Properties predicted by machine learning for real and hypothetical materials:

an ML model of a dielectric-dependent hybrid + SOC run on YScO3/YxBi1−xScO3 (x = 0.5) heterojunction on a (001) GdScO3 substrate (remark: this method failed a lab check) finished: band offset VBM(YScO3) − VBM(Y0.5Bi0.5ScO3) = -0.89 eV
ML-r2SCAN with HSE06's shift run on melt-quenched amorphous Al–Zr–Y–O (24.3 at.% Al, 7.3 at.% Zr, 6.9 at.% Y and 61.5 at.% O) (remark: a learned potential made the glass; this method failed a lab check) finished: predicted E_Tauc = 5.60 eV
ML-r2SCAN+rVV10 run on monolayer HfSe2 on Ta2Se finished: ideal work of separation (unrelaxed) = 0.38 J m⁻²
ML-DFT-r2SCAN run on Zr3Ti3Pd14 (space group P-4m2) finished: predicted band gap = 0.00 eV
ML-r2SCAN with HSE06's shift run on amorphous Si51Al49 oxynitride with 14% N (remark: a learned potential made the glass; this method failed a lab check) finished: predicted E_Tauc = 5.82 eV
ML-DFT-r2SCAN run on Cr3Ca2SrO12 (space group Cmmm, orthorhombic) finished: effective hole mass = 5.1 m_0
ML-DFT-HSE06 run on melt-quenched amorphous Si–Al–O–N (25.4 at.% Si, 10.4 at.% Al, 59.7 at.% O and 4.5 at.% N) (remark: a learned potential made the glass) finished: predicted electronic band gap taking tail states into account = 5.27 eV
ML-r2SCAN+rVV10 run on monolayer PtTe2 on Au(110) finished: ideal work of separation (unrelaxed) = 1.11 J m⁻²
ML-r2SCAN+U, with HSE06's ε∞ run on CoHPO3·H2O (space group Pca21, orthorhombic) finished: static εr = 5.68
ML-DFT-r2SCAN run on a-CaNiTa (atomic ratio Ca:Ni:Ta = 60:29:11) (remark: a learned potential made the glass; the modulus is about 15% above a fully relaxed glass's) finished: Young's modulus = 26.3 GPa
ML-DFT-r2SCAN run on CaBa3F8 (space group I4/mmm, tetragonal) finished: effective hole mass = 4.8 m_0
ML-r2SCAN with hybrid band edges run on a-Sr0.7Al0.3O1.15/monolayer MoS2 stack (remark: a learned potential made the glass; this method failed a lab check) finished: conduction band discontinuity (barrier for electrons) = 3.39 eV